Estimates, from a fitted model

For each compound: ML-estimated phonon thermal conductivity [W/(m K)]; ML-estimated coefficient of linear thermal expansion [ppm/°C]; ML-estimated heat conductivity [W/m·K]; ML-estimated volume per atom [Å³ per atom]
LaSbSe₄: 0.91 13 0.91 27.8
Ga₇.₉In₀.₁SbAs₇: 16.1 6.2 10.7 23.4
AlGeSe₃: 3.09 12 2.08 23.7
Bi₂Li₂SeTe₆Zn₃: 0.76 16 0.65 28.1
Al₂Ba₅Sb₆ (Pnma): 0.78 15 0.90 36.6
MgSb₂Si: 8.3 4.6 10.3 29.2
NdOS: 5.3 12 3.27 18.50
MnTi(NiSb)2: 3.28 11 3.42 17.44
CuErSb: 3.78 13 8.4 21.4
GaHSc: 8.8 14 27.1 13.38
As₄Ba₃In₄Te₃: 1.63 12 1.15 31.8
BiCoNa: 2.16 26 5.5 22.7
Al₈Fe₄Sm: 7.4 12 14.0 15.03
AgLi₂S₂: 1.14 25 2.56 17.57
Ta₀.₈₁Co₀.₇Ni₀.₃Sb: 2.78 9 2.63 17.70
Ni1.8Co0.2P: 3.43 13 10.8 11.27
AsBaS₃: 1.05 17 1.00 26.8
Co2GeTe4Zn: 2.85 12 2.42 24.1
Ag₁₂Na₄Se₁₂Te₂Ti₃: 0.384 19 0.310 23.9
La0.89Ni3.9Sc0.1Sb12.02: 1.79 13 8.7 23.0
BaBiOSe: 1.00 17 1.02 26.8
In₃RbS₅: 1.31 16 1.22 25.6
Nb₀.₆₃₂Ru₀.₁₆₈CoSb: 3.11 10 3.38 17.29
Sb₂TiZn: 4.86 10 7.0 24.4